Ta(110) on top of ReO3(110) by ML-r2SCAN+rVV10 (remark: this method failed a lab check) => work of separation 4.1 J m⁻²
amorphous Al52As48 oxide by an ML model of a learned potential => density 3.3 g/cm³
GaBe2Hg2CuTe6 [P222_1] by ML-r2SCAN+rVV10 => estimated electronic band gap 0.9 eV
P-3m1 BaMg2Bi2(0001) on P-3m1 Ag2BaS2(0001) by ML-r2SCAN+rVV10 with HSE06 band edges => ΔEv (BaMg2Bi2 relative to Ag2BaS2) 1.6 eV
Nb2O5 [P2_12_12] by ML-DFT (r2SCAN) => formation energy per atom -2.9 eV atom⁻¹
Al8RhSc2 [P4/mmm] by ML-PBEsol + SOC => electron-phonon resistivity at 300 K 14 micro-ohm cm
TaCoO4 [I4_1md], T/K = 300 by ML-r2SCAN+U => phonon thermal conductivity of the isotopically pure crystal 14 W/mK
AlGaO3 [Pna2_1], carbon-on-oxygen substitution by ML-r2SCAN with HSE06 band edges (remark: further charges may be stable) => ε(0/-1) − Ev 3.0 eV